BaHgSm4Be2O10 (space group P2_1) by ML-r2SCAN, quasi-harmonic to first order → mean linear thermal expansion at 300 K by r2SCAN 10 10⁻⁶/K